Estimates for ideal, clean interfaces

estimated r2SCAN+rVV10 run on In6S7(100)/SrMg2As2(0001) interface finished: ideal work of separation (W_sep) = 0.68 J/m^2
estimated r2SCAN+rVV10 run on ScPt(111)/ZrTe2(0001) interface finished: ideal work of separation (W_sep) = 1.33 J/m^2
estimated r2SCAN+rVV10 run on NdB3O6(10-1)/AgCuS(010) interface finished: ideal work of separation (W_sep) = 0.45 J/m^2
estimated r2SCAN+rVV10 run on CuScO2(11-20)/ZnIn2Se4(100) interface finished: ideal work of separation (W_sep) = 0.61 J/m^2
estimated r2SCAN+rVV10 run on Mn5Ge3(10-10)/RbNdS2(10-14) interface (remark: this method failed a lab check: work of separation) finished: ideal work of separation (W_sep) = 0.71 J/m^2
estimated r2SCAN+rVV10 run on Ti6O(0001)/ScPd3(111) interface finished: ideal work of separation (W_sep) = 4.55 J/m^2
estimated r2SCAN+rVV10 run on P-3m1 PdTe2(0001) on Im-3m Na(100) finished: ideal work of separation (W_sep) = 1.19 J/m^2
estimated r2SCAN+rVV10 run on Cmce Ga(001) on F-43m BP(100) (remark: this method failed a lab check: work of separation) finished: ideal work of separation (W_sep) = 2.44 J/m^2
estimated r2SCAN+rVV10 run on Pm-3n V3Si(110) on Pm-3m RbAu(110) (remark: this method failed a lab check: work of separation) finished: ideal work of separation (W_sep) = 1.64 J/m^2
estimated r2SCAN+rVV10 run on hexagonal CdSe(10-10)/KPrO2(0001) interface finished: ideal work of separation (W_sep) = 0.36 J/m^2
estimated r2SCAN+rVV10 run on Y5Ge3(10-10)/HoRh(111) interface finished: ideal work of separation (W_sep) = 3.05 J/m^2
estimated r2SCAN+rVV10 run on tetragonal MoO2(100)/Ti5Te4(110) interface finished: ideal work of separation (W_sep) = 1.06 J/m^2